Estimates, from a fitted model

For each compound: ML-estimated band gap [eV]; ML-estimated Young's modulus [GPa]
ZnAg2GeSe3S = 1.83 48
Al0.02Si0.98 = 1.11 140
Cu7SiSe5I = 1.77 61
Nd2CdS4 = 2.36 64
BiCuOS0.6Se0.4 = 0.94 90
CaMg0.82Zn1.18N2 = 2.38 190
Eu3Ag2Si2Se8 = 2.17 49
BaTi0.97Mo0.03O3 = 3.15 190
Al0.6Ga0.4Sb (F-43m) = 1.31 77
LuSr0.7Mn0.3O3 = 2.14 180
BaCdSnSe4 = 2.22 38
Y0.6Gd0.4O0.7H1.6 = 3.18 130
Rb3VPd3Pt3S10 = 1.27 33
Ba1.98Pb0.02LiCu3O6 = 1.00 110
InBiP2O8 = 3.69 100
W0.96Hf0.04S2 = 2.04 100
AsCd3BrO4 = 3.14 60
MoI = 1.32 35
Pd3Sb0.06As1.94S8 = 1.81 28
Ba2MnNa0.1116Li1.7484Se2O2 = 2.30 80
Li2EuIn2Te5 = 1.34 35
EuAl2As2 = 0.76 90
PbZr0.58Ti0.42O3 = 3.59 110
Dy2S0.92Te0.08O2 = 3.97 170